Surrogate-model predictions

With ML-estimated DFT-HSE06, we obtain for the (Li_In + V_In) complex in zinc-blende indium(III) phosphide in #216 (remark: shallow levels aren't counted) a (+1/0) level's depth below the conduction band minimum of 1.22 eV.
With ML-DFT-HSE06, we obtain for Ba on Ga's site next to interstitial H in wurtzite GaN in P63mc (remark: shallow levels aren't counted) a (+2/+1) level's depth below the conduction band minimum of 3.12 eV.
With ML-estimated DFT-HSE06, we obtain for the (Fe_Hf + Y_Hf) complex in tetragonal hafnium orthosilicate in #141 (remark: shallow levels aren't counted) a (0/-1) level's depth below the conduction band minimum of 6.2 eV.
With estimated DFT-HSE06, we obtain for the (C_O + O_i) complex in cubic indium sesquioxide (remark: shallow levels aren't counted) a (+4/+2) level's depth below the conduction band minimum of 0.77 eV.
With estimated DFT-HSE06, we obtain for the (Ba_Cd + V_Cd) complex in zinc-blende cadmium(II) telluride (remark: shallow levels aren't counted) a (0/-2) level's depth below the conduction band minimum of 0.83 eV.